Properties predicted by machine learning (not simulated directly):

ML-r2SCAN run on MgPt2CoP (Cm) finished: average interband ε₂ between 800 and 2500 nm = 35
ML-r²SCAN+U run on monoclinic Na₂HfO₂F (C2/m) finished: net spin moment = 0.00 μB per atom